BaBeSn2Se4 in No. 82 by ML-r2SCAN+rVV10 → directionally averaged lattice thermal conductivity κl at 300 K for a monoisotopic composition (Peierls–Boltzmann equation, r2SCAN) 0.6 W/(m K)
a-Si0.56Hf0.44O1.17N0.55 by ML-DFT-r2SCAN (remark: a learned potential made the glass) → form. energy -2.4 eV per atom
Zr3Ga2 in No. 127 by ML-DFT-r2SCAN → room-temperature resistivity 66 μΩ·cm
(001)-oriented Ru4Ga3Ge surface in No. 47 by ML-RPBE → ΔE_ads(OH) at the RPBE level 0.3 eV
fcc Ni, Mo at infinite dilution by ML-DFT-r2SCAN → enthalpy of solution from the pure element 0.1 eV
InxGa1−xN (x = 0.125)/Mg0.375Cd0.0625Zn0.5625O heterojunction (substrate: GaN(10−10)) by ML-HSE06 + spin-orbit coupling (remark: this method failed a lab check) → conduction band offset (Mg0.375Cd0.0625Zn0.5625O relative to In0.125Ga0.875N) 0.3 eV
(100)-oriented Pb3Ge surface in No. 115 by ML-r2SCAN+rVV10 → workfunction 4.0 eV
V2FePd8 in No. 12 by ML-r2SCAN+rVV10 → formation enthalpy -0.2 eV per atom
RbN3(100) [I4/mcm]/NaF(100) [Fm-3m] heterostructure by ML-r2SCAN+rVV10 with HSE06 band edges → valence band offset (RbN3 relative to NaF) 2.7 eV
Cd2TeO5 in P-4 by ML-DFT-r2SCAN → estimated band gap 1.2 eV
Ag2TeBr6 in No. 148 by ML-r2SCAN+rVV10 → average electron effective mass 1.2 m_e
amorphous Mn57S34La9 by ML-DFT-r2SCAN (remark: a learned potential made the glass) → energy of formation from the elements -0.7 eV per atom
BeSi2O5 in No. 13 by ML-DFT-r2SCAN → estimated band gap 6.5 eV
FeRhGa2 in No. 139, neutral vacancy on the Rh sublattice (V_Rh), Rh-rich limit by ML-DFT-r2SCAN → E_f 1.4 eV
InxGa1−xP (x = 0.5)/InxGa1−xAs (x = 0.0625) heterojunction (substrate: AlP(001)) by ML-HSE06 + spin-orbit coupling (remark: this method failed a lab check) → valence band offset (In0.5Ga0.5P relative to In0.0625Ga0.9375As) -0.5 eV
Si1−xGex (x = 0.9375)/Zn0.9375Mg0.0625S0.3125Se0.6875 heterojunction (substrate: Al0.875Ga0.125As(001)) by ML-HSE06 + spin-orbit coupling (remark: this method failed a lab check) → valence band offset (Si0.0625Ge0.9375 relative to Zn0.9375Mg0.0625S0.3125Se0.6875) 1.7 eV